Predictions of a model fitted to DFT for possibly hypothetical materials

ML-DFT-r2SCAN predicts that AmPd2Pt3 (P6/mmm) has a predicted band-gap energy (incl. SOC) of 0.0 eV. ML-r2SCAN shifted to the HSE06 gap gives LaAgTi2O6 (Cmmm) a birefringence Δn at 589 nm of 0.03. ML-r2SCAN+rVV10 gives CsGdTeSe (P6_3mc) a splitting between the lowest CB and the next like-spin CB of 0.0 eV. ML-DFT-r2SCAN predicts that K2MgCl4 (I4/mmm) (at 300 K) has a 100 × κC/(κP + κC) of 20. ML-DFT-r2SCAN predicts that HfVW (Imma) has a predicted band-gap energy (incl. SOC) of 0.0 eV. ML-DFT-r2SCAN gives BaOs2 (Fd-3m) a net spin moment of 0.05 μB/atom. ML-DFT-r2SCAN gives SrTi3Ga5Sb12W3 (P2/m) a speed of longitudinal sound waves of 4.3 km/s. ML-DFT-r2SCAN predicts that Li3LaGa2 (Cmcm) has a density of states at the Fermi level of 0.40 per eV per atom. ML-DFT-r2SCAN gives ytterbium phosphate (YbPO4) (I4_1/amd) (T = 300 K) an upper cut-off frequency enclosing 90% of the integrated spectral thermal conductivity κ(ω) of 165 cm⁻¹. ML-DFT-r2SCAN gives SrMgAg4Al2 (R3m) a speed of longitudinal sound waves of 4.0 km/s. ML-DFT-r2SCAN predicts that TiNbWCr (F-43m) has a L* of 80. ML-r2SCAN+rVV10 gives Ba2BiTlS5 (Pca21) a 66 component of the elastic stiffness tensor in Voigt notation of 22 GPa.